Estimates for ideal, clean interfaces

Within estimated r2SCAN+rVV10, tetragonal AgAlSe2(110) on trigonal MgBe2N2(10-11) is found to have a work of separation of 0.46 J/m².
Within estimated r2SCAN+rVV10, P213 CoSi(111) on Pnnm InS(101) (remark: this method failed a lab check: work of separation) is found to have a work of separation of 2.15 J/m².
P-62m Pd2Si(0001) on Fd-3m YPt2(111) was studied in estimated r2SCAN+rVV10, where its work of separation equals 3.39 J/m².
trigonal Sc2C(0001) on cubic LaZn(100) was studied in estimated r2SCAN+rVV10, where its work of separation equals 2.38 J/m².
orthorhombic IrSi(011) on hexagonal SrPd5(10-10) was studied in estimated r2SCAN+rVV10, where its work of separation equals 3.28 J/m².
orthorhombic InGaN2(100) [wurtzite (11-20)] on orthorhombic AlGaN2(010) [wurtzite (10-10)] was studied in estimated r2SCAN+rVV10, where its work of separation equals 1.55 J/m².
N-ended TaN(0001) (tungsten carbide type) with a Be(0001) overlayer was studied in estimated r2SCAN+rVV10 (remark: this method has passed no lab check, and failed one on pairs that react), where its work of separation equals 4.31 J/m².
Within estimated r2SCAN+rVV10, CuZn(110) on PbF2(110) (fluorite structure) (remark: this method failed a lab check: a work of adhesion's change between two substrates) is found to have a work of separation of 0.46 J/m².
Within estimated r2SCAN+rVV10, rhombohedral LaAlO3(11-20) on monoclinic InTaO4(110) is found to have a work of separation of 2.12 J/m².
Within estimated r2SCAN+rVV10, fcc Pb(100) on tetragonal AgYTe2(001) (remark: this method failed a lab check: work of separation) is found to have a work of separation of 0.46 J/m².
cubic YMg(111) on layered antiperovskite Na4OI2(001) was studied in estimated r2SCAN+rVV10 (remark: this method failed a lab check: work of separation), where its work of separation equals 0.45 J/m².
Within estimated r2SCAN+rVV10, fluorite-type CdF2(110) with a Cu(111) overlayer (remark: this method failed a lab check: a work of adhesion's change between two substrates) is found to have a work of separation of 1.05 J/m².
orthorhombic YF3(010) on cubic KHgF3(110) was studied in estimated r2SCAN+rVV10, where its work of separation equals 1.05 J/m².
tetragonal TiAl(101) on trigonal Ti6O(10-10) was studied in estimated r2SCAN+rVV10, where its work of separation equals 3.5 J/m².
P63/mmc MoTe2(0001) on I41/a NbO2(100) was studied in estimated r2SCAN+rVV10, where its work of separation equals 0.26 J/m².
Within estimated r2SCAN+rVV10, cubic FeNi3(110) on cubic RuAl(110) is found to have a work of separation of 4.29 J/m².
Within estimated r2SCAN+rVV10, MAX-phase Ti2AlN(0001) on rhombohedral B(10-11) (remark: this method failed a lab check: work of separation) is found to have a work of separation of 5.63 J/m².
α-Ta(100) on rhombohedral KNdTe2(0001) was studied in estimated r2SCAN+rVV10 (remark: this method failed a lab check: work of separation), where its work of separation equals 0.37 J/m².
Within estimated r2SCAN+rVV10, orthorhombic HfSi2(010) on hexagonal Cd(10-10) is found to have a work of separation of 2.11 J/m².
trigonal TiS2(0001) on tetragonal ZrO2(101) was studied in estimated r2SCAN+rVV10, where its work of separation equals 0.34 J/m².
Within estimated r2SCAN+rVV10, fcc Pb(110) on orthorhombic SrSnO3(001) (remark: this method failed a lab check: work of separation) is found to have a work of separation of 0.8 J/m².
Within estimated r2SCAN+rVV10, orthorhombic SrNbO3(101) on cubic SrO(100) (remark: this method failed a lab check: work of separation) is found to have a work of separation of 1.44 J/m².
tetragonal Si3Ge(110) [diamond structure (100)] on orthorhombic CaTiO3(010) was studied in estimated r2SCAN+rVV10, where its work of separation equals 1.72 J/m².
Within estimated r2SCAN+rVV10, Cmcm SnSe(010) on P63/mmc BN(0001) is found to have a work of separation of 0.33 J/m².
Within estimated r2SCAN+rVV10, tetragonal AgInSe2(110) on tetragonal Ba3SiO5(001) is found to have a work of separation of 0.79 J/m².
L21 Co2MnGe(100) on face-centered cubic Ag(100) was studied in estimated r2SCAN+rVV10, where its work of separation equals 3.26 J/m².
Within estimated r2SCAN+rVV10, cubic BAs(110) on trigonal GeO2(10-11) is found to have a work of separation of 1.45 J/m².
Within estimated r2SCAN+rVV10, P63/mmc Mg(10-11) on P4/nmm Ta2Se(001) is found to have a work of separation of 0.59 J/m².
bcc V(100) on tetragonal Ti5Si4(101) was studied in estimated r2SCAN+rVV10, where its work of separation equals 4.24 J/m².
Within estimated r2SCAN+rVV10, R-3m RbHoO2(10-14) on P63/mmc MoSe2(0001) is found to have a work of separation of 0.41 J/m².
Within estimated r2SCAN+rVV10, molybdenum disilicide-type WSi2(001) with a La(111) overlayer (remark: this method has passed no lab check, and failed one on pairs that react) is found to have a work of separation of 3.44 J/m².
rhombohedral Pt2Te3(0001) on trigonal La2O3(0001) was studied in estimated r2SCAN+rVV10 (remark: this method failed a lab check: work of separation), where its work of separation equals 0.47 J/m².